Predictions of a model fitted to DFT for real and hypothetical materials:

Calculations on the Ta₂Si–InAlAs₂ (110) interface with ML-r2SCAN yield an interface energy of 1.48 J/m².
With ML-r2SCAN, we obtain for the V₂H–4H-SiC (0001̄) interface an interface energy of 1.38 J/m².
With ML-r2SCAN, we obtain for ZrMo2 on Cd2SeTe(001) an interface energy of 0.26 J/m².
With ML-r2SCAN, we obtain for the PdGe–α-Ga₂O₃ (112̄0) interface an interface energy of 1.52 J/m².
Calculations on the MoIr–BeTe (001) interface with ML-r2SCAN yield an interface energy of 1.61 J/m².
Calculations on the ScP–4H-SiC (0001) interface with ML-r2SCAN yield an interface energy of 2.00 J/m².
Calculations on the ZrGa₂–GaSb (100) interface with ML-r2SCAN yield an interface energy of 0.90 J/m².
Calculations on the ScSb–BeTe (001) interface with ML-r2SCAN yield an interface energy of 0.24 J/m².
With ML-r2SCAN, we obtain for the NbRh–3C-SiC (100) interface an interface energy of 1.34 J/m².
Calculations on YC2 on GaAs(001) with ML-r2SCAN yield an interface energy of -0.28 J/m².
With ML-r2SCAN, we obtain for the YAg–diamond (111) interface an interface energy of 2.39 J/m².
Calculations on the PdTe–Cd₂SeTe (001) interface with ML-r2SCAN yield an interface energy of 0.60 J/m².